Estimates, from a fitted model

ML-estimated bandgap [electron-volts]
Co0.06In0.94P: 1.4
AgIn0.85Tm0.15S2: 2.0
Cd0.8Zn0.2As2: 1.0
In0.24Al0.76As0.1P0.9: 2.3
Sr3ScS7: 2.3
La1.47Bi0.53S3: 1.5
NdAlTeO6: 4.8
Rb3YCl6: 6.7
Gd4AlInS9: 2.7
La3O7W: 2.1
ZnGe0.25Si0.75As2: 1.6
Tl0.92Rb0.08Se: 0.9
In5GeTe8: 1.0
CdS0.21O0.79: 1.9
Fe2BV3O12: 2.2
CaZnSe2O3: 3.3
CsF0.15Pd0.85: 1.7
Zn1.92Cd0.08Mo3O8: 1.8
Y4MnCSe6O2: 1.8
Al3Sn4Ge3ClO12: 3.1
InGeS4: 3.1
KCdAsS3: 2.5
SiSO: 5.6
Cu7GeS5I: 1.7